In place of calculations or measurements, all entries below give a machine-learned model's estimate of what the named method would yield. Some random noise has been added.

Question: For one Nb atom in an interstitial position sitting between the VSi2 film and the SiGe(001) surface (remark: an idealized interface), what is the segregation energy (negative when the best interface site is more stable than a site inside the semiconductor) in surrogate r2SCAN? Answer: -3.0 eV.
The interstitial trapping energy (energy before capture minus energy after, neutral charge states throughout) that surrogate HSE06 assigns to the defect in α-germanium made by adding a single Zn interstitial to the dopant-decorated vacancy P3V is 4.6 eV.
Note on substitutional P at the boundary between Si(110) and a film of Sn (remark: an idealized interface): interfacial dopant segregation energy with surrogate r2SCAN is -0.9 eV.
In surrogate HSE06, the pairing energy (> 0 is attractive) for neutral pair from neutral constituents associated with the Se_N–P_N pair in hexagonal BN is 1.58 eV.
Note that the surrogate HSE06 association energy (positive = bound) for neutral pair from neutral constituents for Al on Si's site next to Ca on Ge's site in zinc-blende SiGe (F-43m, an ordered alloy) is about 0.75 eV.
Question: For Cl_Si–In_Si in diamond cubic Si (Fd-3m), what is the association energy for neutral pair from neutral constituents (positive = bound) in surrogate HSE06? Answer: 2.00 eV.
We report the surrogate HSE06 binding energy of the complex (neutral pair from neutral constituents, positive = bound) for Ni on Ge's site next to interstitial Ru in diamond-cubic Ge (Fd-3m) as 1.9 eV.
Within surrogate r2SCAN+rVV10, the film-substrate work of separation (including relaxation, with the impurity remaining on the surface where it is more stable) for the Zn(0001)-on-Ti-terminated 211 MAX-structured Ti2AlC(0001) interface carrying 5.3e14 P atoms per square centimetre (remark: this method has passed no lab check, and failed one on pairs that react) comes to about 1.85 J m⁻².
What does surrogate r2SCAN give for the dopant segregation energy (positive if the dopant prefers the semiconductor interior to every interface site) of a single Cr interstitial at the buried interface of Tl (hcp)-covered SiGe(110) (remark: an idealized interface)? about -0.94 eV.
Within surrogate HSE06, the complex binding energy for neutral pair from neutral constituents (energy released on pairing) for Ru on Ge's site next to interstitial N in zinc-blende SiGe (F-43m, an ordered alloy) comes to 1.29 eV.
For a system consisting of Ta_In–v_In in CuAu-I ordered InGaAs₂ (P4̄m2, alloy in an ordered configuration), the surrogate HSE06 pairing energy (neutral pair from neutral constituents, positive if bound) is 0.91 eV.
Here the segregation energy (minimum dopant energy over interface sites minus its energy within the semiconductor) for Mg substituting for Si located at the SiGe(110)/HfSn boundary (remark: an idealized interface) is given by surrogate r2SCAN as -2.2 eV.
This section concerns interstitial Au next to interstitial Mn in diamond-cubic Ge (Fd-3m), whose binding energy (energy released on pairing) for neutral pair from neutral constituents in surrogate HSE06 is 1.1 eV.
The short answer is that the surrogate HSE06 binding energy (positive if they attract) (between neutral defects) for a defect pair of substitutional Hf and substitutional Zr in diamond-cubic germanium (Fd-3m, #227) is 1.9 eV.
For La(111) deposited over Cl at an areal density of 9.5 nm^-2 on Ti-terminated aluminium diboride-structured TiB2(0001) (remark: not checked against measurements), surrogate r2SCAN gives the relaxed separation work as 0.52 J m⁻².
The surrogate HSE06 functional places the pairing energy for neutral defects (energy released on pairing) for Se on As's site next to interstitial Li in zinc-blende AlAs (F-43m) at 0.04 eV.
